Crystal & Functional & Conduction offset (film less substrate) [eV] \\
\hline
BaBiO$_3$(10-1) (C2/m) covered by Ba$_2$PCl(0001) (R-3m) & ML-r2SCAN+rVV10 with HSE06 band edges & 1.63 \\
Ca$_4$As$_2$O(001) (I4/mmm) covered by SnO(001) (P4/nmm) & ML-r2SCAN+rVV10 with HSE06 band edges & -1.55 \\
CdCN$_2$(01-12) (R-3m) covered by TlInS$_2$(0001) (P6$_3$/mmc), fit 2 & ML-r2SCAN+rVV10 with HSE06 band edges & -1.71 \\
Na$_2$Se(111) (Fm-3m) covered by SrF$_2$(111) (Fm-3m) & ML-r2SCAN+rVV10 with HSE06 band edges & 1.46 \\
CuGaSe$_2$(110) (I-42d) covered by OsSi(100) (P2$_1$3), fit 2 & ML-r2SCAN+rVV10 with HSE06 band edges & 0.03 \\
NaMgAs(001) (P4/nmm) covered by SrZnO$_2$(100) (Pnma) & ML-r2SCAN+rVV10 with HSE06 band edges & 0.48 \\
SiO$_2$(10-10) (P3$_2$21) covered by ZnGeO$_3$(0001) (R-3) & ML-r2SCAN+rVV10 with HSE06 band edges & -2.93 \\
Rb$_2$Se(111) (Fm-3m) covered by MgB$_4$(101) (Pnma) & ML-r2SCAN+rVV10 with HSE06 band edges & 0.76 \\